Rough figures, taken from calculations and perturbed at random

zinc-blende AlAs, interstitial Co atom with charge +1, unpaired electrons: 2 by approximate r2SCAN → kinetic barrier to long-range diffusion (in all three dimensions) 1.05 eV